## MgSbS2Br in C2/m
ML-r2SCAN+rVV10 results
electron band mass: 0.44 m0

## orthorhombic AcLaB₆H₂₄ in Pbca
ML-r²SCAN results
electron band mass: 7.8 m0

## Ta(N3)H3 in P-1
ML-r2SCAN+rVV10 results
electron band mass: 1.48 m0

## CaTiSeO6 in P21/c
ML-r²SCAN results
electron band mass: 1.66 m0

## FrNdP2S7 in P63mc
ML-r²SCAN results
electron band mass: 1.37 m0

## orthorhombic Cs₃CuBr₅ in Ibam
ML-r²SCAN results
electron band mass: 14.7 m0

## rhombohedral Na₄ScCe₃S₈ in R-3m
ML-r²SCAN results
electron band mass: 1.16 m0

## monoclinic C₁₀H₁₂N₂O₄Zn in P2/c
ML-r2SCAN+rVV10 results
electron band mass: 6.1 m0

## monoclinic Ca₃Ta₂Sb₂P₂O₁₈ in P2₁/c
ML-r²SCAN results
electron band mass: 1.38 m0

## monoclinic ScTe₃AsSeO₉ in P2₁/c
ML-r2SCAN+rVV10 results
electron band mass: 1.54 m0

## triclinic C₁₈H₂₀N₄O₈ in P-1
ML-r2SCAN+rVV10 results
electron band mass: 6.7 m0

## Y4AlOS6 in P-1
ML-r²SCAN results
electron band mass: 1.80 m0

## monoclinic dipotassium terephthalate in P2₁/c
ML-r2SCAN+rVV10 results
electron band mass: 5.3 m0

## Sn2SeS in P21/m
ML-r2SCAN+D4, without spin-orbit coupling, over all directions results
electron band mass: 0.275 m0

## trigonal magnesium diiodide in P3m1
ML-r2SCAN+rVV10 results
electron band mass: 0.55 m0

## rhombohedral ordered Na₃.₅Li₀.₅FeCl₆F in R-3m
ML-r2SCAN+U results
electron band mass: 30 m0